Estimates for ideal, clean interfaces

## Mn3Ga(001) [I4/mmm] with an yttrium disilicide (001) [I41/amd] overlayer
ML-estimated r2SCAN+rVV10 results
work of separation: 3.77 J/m²

## zirconia(100) [Pca21] with a dicobalt silicide (100) [Pnma] overlayer
ML-estimated r2SCAN+rVV10 results
remark: this method failed a lab check: work of separation
work of separation: 2.14 J/m²

## cobalt aluminide (111) [Pm-3m] with a titanium aluminide (001) [P4/mmm] overlayer
ML-estimated r2SCAN+rVV10 results
work of separation: 5.36 J/m²

## barium molybdate (101) [I41/a] with a Cu6Sn5(001) [C2/c] overlayer
ML-estimated r2SCAN+rVV10 results
remark: this method failed a lab check: work of separation
work of separation: 0.54 J/m²

## beryllium fluoride (10-11) [P3121] with an AuSn(10-11) [P63/mmc] overlayer
ML-estimated r2SCAN+rVV10 results
remark: this method failed a lab check: work of separation
work of separation: 0.49 J/m²

## calcium dialuminate (100) [C2/c] with a Ti2GaN(0001) [P63/mmc] overlayer
ML-estimated r2SCAN+rVV10 results
remark: this method failed a lab check: work of separation
work of separation: 2.16 J/m²

## tungsten diboride (0001) [P63/mmc] with a nickel ditelluride (0001) [P-3m1] overlayer
ML-estimated r2SCAN+rVV10 results
work of separation: 2.58 J/m²

## CuAu(101)–pentamolybdenum trisilicide (101) interface
ML-estimated r2SCAN+rVV10 results
remark: this method has passed no lab check, and failed one on pairs that react
work of separation: 3.07 J/m²

## sodium sulfide (110) [Fm-3m] with a niobium phosphide (103) [I41md] overlayer
ML-estimated r2SCAN+rVV10 results
remark: this method failed a lab check: work of separation
work of separation: 0.67 J/m²

## platinum diarsenide (100) [Pa-3] with an YPt3(100) [Pm-3m] overlayer
ML-estimated r2SCAN+rVV10 results
remark: this method failed a lab check: work of separation
work of separation: 2.98 J/m²

## Sr3Sn2O7(100) [Cmcm] with a platinum(II) sulfide (101) [P42/mmc] overlayer
ML-estimated r2SCAN+rVV10 results
work of separation: 0.71 J/m²

## magnesium(10-10) [P63/mmc] with a niobium-tin(100) [Pm-3n] overlayer
ML-estimated r2SCAN+rVV10 results
work of separation: 2.33 J/m²

## bismuth tantalate (010) [Pnna] with a ZrIr3(111) [Pm-3m] overlayer
ML-estimated r2SCAN+rVV10 results
remark: this method failed a lab check: work of separation
work of separation: 1.59 J/m²

## indium(001) [I4/mmm] with a molybdenum dioxide (001) [P42/mnm] overlayer
ML-estimated r2SCAN+rVV10 results
work of separation: 1.04 J/m²

## magnesium(10-11) [P63/mmc] with a ZrRu(111) [Pm-3m] overlayer
ML-estimated r2SCAN+rVV10 results
work of separation: 3.18 J/m²

## Fd-3m Bi2Ru2O7(110) on P-3m1 HfSe2(0001)
ML-estimated r2SCAN+rVV10 results
remark: this method failed a lab check: work of separation
work of separation: 0.57 J/m²